{"formula": "ZrSiTe/ML SnSe2 junction", "xc": "ML-r2SCAN+rVV10 with HSE06 band edges", "remark": "this method failed a lab check", "n-SBH [eV]": 0.2}
{"formula": "NbS2/ML MoSSe (S side down) junction", "xc": "ML-r2SCAN+rVV10 with HSE06 band edges", "remark": "this method failed a lab check", "n-SBH [eV]": 1.5}
{"formula": "Pt(110)/ML PtTe2 junction", "xc": "ML-r2SCAN+rVV10 with HSE06 band edges", "remark": "this method failed a lab check", "n-SBH [eV]": 1.0}
{"formula": "monolayer GaSe on Ti3C2Cl2", "xc": "ML-r2SCAN+rVV10 with HSE06 band edges", "remark": "this method failed a lab check", "n-SBH [eV]": 1.2}